Machine-learning estimates for materials that may not exist (not calculations)

| Formula | Functional | Remark | Result |
|---|---|---|---|
| PbZr0.25Ge0.75O3/CaHfO3 on PrScO3(001) | an ML model of a dielectric-dependent hybrid+SOC | this method failed a lab check | Ev(PbZr0.25Ge0.75O3) - Ev(CaHfO3) 1.09 eV |
| Pb0.5Ba0.5TiO3/Ba0.5Sr0.5Zr0.75Sn0.25O3, coherently strained to (001)-oriented Ba0.5Ca0.5ZrO3 | an ML model of a dielectric-dependent hybrid+SOC | this method failed a lab check | Ev(Ba0.5Pb0.5TiO3) - Ev(Ba0.5Sr0.5Zr0.75Sn0.25O3) 1.25 eV |
| β-Ga1.75In0.25O3/β-Ga0.5Al1.5O3, coherently strained to (−201)-oriented β-Ga2O3 | an ML model of a dielectric-dependent hybrid+SOC | this method failed a lab check | Ev(β-In0.25Ga1.75O3) - Ev(β-Al1.5Ga0.5O3) 0.50 eV |
| β-Ga1.25Al0.75O3/β-Al1.5In0.25Ga0.25O3, coherently strained to (010)-oriented β-Al0.25In0.25Ga1.5O3 | an ML model of a dielectric-dependent hybrid+SOC | this method failed a lab check | Ev(β-Al0.75Ga1.25O3) - Ev(β-Al1.5In0.25Ga0.25O3) 0.23 eV |
| SrSnO3/KTaO3, coherently strained to (001)-oriented SrTiO3 | an ML model of a dielectric-dependent hybrid+SOC | this method failed a lab check | Ev(SrSnO3) - Ev(KTaO3) -0.37 eV |
| YIn0.75Al0.25O3/PbHfO3, coherently strained to (001)-oriented KTaO3 | an ML model of a dielectric-dependent hybrid+SOC | this method failed a lab check | Ev(YAl0.25In0.75O3) - Ev(PbHfO3) -0.65 eV |
| β-Al0.25In0.5Ga1.25O3/β-AlGa0.75In0.25O3, coherently strained to (−201)-oriented β-In0.25Ga1.75O3 | an ML model of a dielectric-dependent hybrid+SOC | this method failed a lab check | Ev(β-Al0.25In0.5Ga1.25O3) - Ev(β-AlIn0.25Ga0.75O3) 0.37 eV |
| CaHfO3/La0.5Y0.5Al0.25Lu0.75O3, coherently strained to (001)-oriented LaScO3 | an ML model of a dielectric-dependent hybrid+SOC | this method failed a lab check | Ev(CaHfO3) - Ev(La0.5Y0.5Al0.25Lu0.75O3) -0.91 eV |
| CaHfO3/Ag0.5K0.5NbO3, coherently strained to (001)-oriented PrScO3 | an ML model of a dielectric-dependent hybrid+SOC | this method failed a lab check | Ev(CaHfO3) - Ev(K0.5Ag0.5NbO3) -0.80 eV |
| LaAlO3/CaZrO3 on Ba0.5Sr0.5Hf0.25Sn0.75O3(001) | an ML model of a dielectric-dependent hybrid+SOC | this method failed a lab check | Ev(LaAlO3) - Ev(CaZrO3) 0.61 eV |
| β-Ga1.75Al0.25O3/β-Ga2O3, coherently strained to (−201)-oriented β-Al0.25In0.5Ga1.25O3 | an ML model of a dielectric-dependent hybrid+SOC | this method failed a lab check | Ev(β-Al0.25Ga1.75O3) - Ev(β-Ga2O3) 0.00 eV |
| β-Al0.75Ga1.25O3/β-Al0.5In0.25Ga1.25O3 on β-Al0.25Ga1.75O3(001) | an ML model of a dielectric-dependent hybrid+SOC | this method failed a lab check | Ev(β-Al0.75Ga1.25O3) - Ev(β-Al0.5In0.25Ga1.25O3) -0.12 eV |